Formula, Space group, Theory, Interband ε2 (2 eV)
TiCrRuMg, F4̄3m, ML-r²SCAN, 24
TiPd₄In₃, P4/mmm, ML-r²SCAN, 19
ScFe, R-3m, ML-r²SCAN+rVV10, 19
LiLa2Ni4SnAs5, R3m, ML-r²SCAN, 15
Zn₂GaAl₂, C2/m, ML-r²SCAN, 28
CuRhPd, I4̄, ML-r²SCAN, 24
Sc12B2Te3P4Se3, C2/m, ML-r²SCAN, 8
Mn₃Fe₁₂Cu₃Ni₂, Cm, ML-r²SCAN, 19
MgPd₆Al₈, R3̄, ML-r²SCAN, 11
Tl₈Co₃Zn, P4/mmm, ML-r²SCAN, 26
LuRu₄B₄, I4₁/acd, ML-r²SCAN, 29
CaCo₂Zn₉, I4₁/amd, ML-r²SCAN, 24
Y₉Sc₁₆Ga₆Ag₆, R3m, ML-r²SCAN, 17
YW₂Al₂N, P4/mmm, ML-r²SCAN, 20
Sc3FePt2In3, P-62m, ML-r²SCAN, 20
Y₂Al₉Ga₉PtRh, I4/mmm, ML-r²SCAN, 29
Ca₂Pt₂In, I4mm, ML-r²SCAN, 12
SrRh5, P6/mmm, ML-r²SCAN, 22
Ba₂ScRhO₆, Fm3̄m, ML-r²SCAN, 2.3
PtIr₃, Pm3̄m, ML-r²SCAN, 31
Zr₂W₆Mo, P3̄m1, ML-r²SCAN, 27
ScMgZnAu, Cm, ML-r²SCAN, 13
Ba₄AlZn₇, I4̄m2, ML-r²SCAN, 13
Ag₅Au₅Ga₂, C2/m, ML-r²SCAN, 9
CuNi₄IrPt₁₃, P4/mmm, ML-r²SCAN, 23
Sc₂Nb₂Ge₂C, I4/mmm, ML-r²SCAN, 19
B₃NbC₂, R3̄m, ML-r²SCAN, 11
RuNiCu, P4/nmm, ML-r²SCAN, 33
Sr₂Sn₃, Immm, ML-r²SCAN, 14
Ag₂Ir₃O₈, C2/m, ML-r²SCAN, 3.0
CrRhPt₂, P2₁/m, ML-r²SCAN, 29
Cu₄CrAu₅, P4/mmm, ML-r²SCAN, 10